README: all listed values are machine-learned estimates of what the stated method would give and should not be cited as calculations or measurements. Some random noise has been added.

The table lists the estimated hybrid DFT (HSE06) binding energy E_b (> 0 is attractive) for neutral pair from neutral constituents for the Ba–B complex (Ba_{Si}–B_{i}) in zinc-blende SiGe (chemically ordered alloy) as about 2.6 eV.
The estimated hybrid DFT (HSE06) number for the interstitial-to-cluster binding energy of a single Pd interstitial added to a vacancy decorated with one In on adjacent substitutional sites in α-germanium (remark: all defects neutral) is 2.7 eV.
Our estimated hybrid DFT (HSE06) estimate of the total binding energy for a single As4V defect in diamond-cubic Ge (Fd-3m) (remark: all defects neutral) is 6.15 eV.
The estimated hybrid DFT (HSE06) functional places the binding energy (positive if they attract) (between neutral defects) for a complex of a niobium atom occupying a germanium lattice site and a beryllium atom occupying a silicon lattice site (Nb_Ge–Be_Si) in zinc blende SiGe (long-range-ordered alloy) at 1.2 eV.
Estimated hybrid DFT (HSE06) puts the total binding energy (fully separated minus clustered, neutral charge states throughout) for a single As3SV defect in diamond cubic Si (Fd-3m) at 7.9 eV.
Estimated hybrid DFT (HSE06) pairing energy (isolated defects minus complex) for neutral pair from neutral constituents for Bi on Ge's site next to interstitial H in zinc-blende SiGe (F-43m, an ordered alloy): 0.2 eV.
The value we adopt for the estimated hybrid DFT (HSE06) binding energy (positive if they attract) (between neutral defects) of the (Al_Ge + Be_Si) complex in zinc blende Si₀.₅Ge₀.₅ (ordered alloy) is 0.31 eV.
For the binding energy (positive if they attract) (between neutral defects) for a defect pair of Ge-site In and Si-site Na (InGe–NaSi) in zincblende Si0.5Ge0.5 (long-range-ordered alloy), the estimated hybrid DFT (HSE06) value is 0.77 eV.
If you need the binding energy (positive if they attract) (between neutral defects) for a defect pair of a Nb substitutional and a vanadium substitutional in Si, estimated hybrid DFT (HSE06) gives 2.4 eV.
According to estimated hybrid DFT (HSE06), the association energy (neutral defects, isolated defects minus complex) for the complex formed by an Ag substitutional and a W substitutional in germanium equals 0.7 eV.
For a system consisting of a pair made of Ca at a substitutional site and Al at a substitutional site (Ca$_\text{Ge}$–Al$_\text{Ge}$) in Ge, the estimated hybrid DFT (HSE06) E$_{bind}$ (positive if bound) for neutral pair from neutral constituents is 0.7 eV.
